Estimates, from a fitted model

Columns: ML-estimated highest optical phonon frequency [cm⁻¹]; ML-estimated modulus of elasticity [GPa]; ML-estimated rigidity modulus [GPa]; ML-estimated modulus of compression [GPa]
FeNb₃PrB₂O₁₃ is 1228, 150, 59, 158
Sn0.9Ge0.1O2 is 809, 260, 100, 214
Fe₂NaSeIO₉ is 928, 64, 25, 53
HfCaF₆ is 629, 65, 25, 44.6
Bi₀.₉O₀.₁ is 206, 40, 14, 41.7
CoGa₂KC₆N₇ is 2167, 26, 10, 23.6
ZnNb₂Sr₃O₉ is 823, 160, 62, 146
LiB₁₂ (P6/mmm) is 1132, 400, 180, 185
In5C3N is 848, 130, 54, 102
CoPb₂PO₆ is 1058, 80, 34, 72
MnRb₂Br₆ is 240, 17, 6.8, 14.6
Sc₇CoF₁₂ is 516, 100, 38, 80
PtO₆ is 1063, 52, 20, 31.2
GdCo₃B₄O₁₂ is 1347, 190, 73, 185
sodium yttrium sulfate (NaY(SO₄)₂) is 1213, 73, 29, 60
PdMgO₂ is 630, 200, 80, 152
YbInO3 is 628, 180, 66, 172
Sc₃Mg₄B₃CO₁₅ is 1596, 160, 62, 141
Mg₁.₈Fe₀.₂SiO₄ is 984, 190, 78, 145
MnK₂Si₂ (P3̄m1) is 457, 33, 13, 22.5
CsSbCO is 1802, 20, 7.8, 16.9
FeTa2Se4 is 278, 100, 40, 78
MgN₄Sr₂W (Fddd) is 924, 120, 48, 91
V2Co3Ni2 is 300, 250, 90, 199